# Predictions of a model fitted to DFT for real and hypothetical materials

We ran ML-r2SCAN on PdPo7O16 (C2) and found that its electron band mass is 3.0 m₀. We ran ML-r2SCAN on the (102) facet of MgGa2SnN4 (I-42m) and found that its valence band maximum below the vacuum level is 5.22 eV.